# Predictions of a model fitted to DFT for possibly hypothetical materials (not simulated directly)

SiYTaOxNy glass (Si:Y:Ta = 48:44:8, O:N = 74:26); ML-DFT-r2SCAN (remark: a learned potential made the glass); form. energy: -2.80 eV atom⁻¹
Ge0.24Si0.09As0.12Te0.55 glass; ML-r²SCAN+D3 (remark: a learned potential made the glass); form. energy: 0.06 eV atom⁻¹
Ga0.06Ge0.26Sb0.12Se0.56 glass; ML-r²SCAN+D3 (remark: a learned potential made the glass); form. energy: -0.21 eV atom⁻¹
Ge0.42As0.14Sb0.09S0.35 glass; ML-r²SCAN+D3 (remark: a learned potential made the glass); form. energy: -0.06 eV atom⁻¹
amorphous Ga48Al45La7 oxide; ML-DFT-r2SCAN (remark: a learned potential made the glass); form. energy: -2.75 eV atom⁻¹
Mg0.61Si0.31Ta0.08O1.43 glass; ML-DFT-r2SCAN (remark: a learned potential made the glass); form. energy: -2.93 eV atom⁻¹
Si0.82Mg0.12Y0.06O1.85 glass; ML-DFT-r2SCAN (remark: a learned potential made the glass); form. energy: -2.96 eV atom⁻¹
amorphous Sb61Al20Y19 oxide; ML-DFT-r2SCAN (remark: a learned potential made the glass); form. energy: -2.37 eV atom⁻¹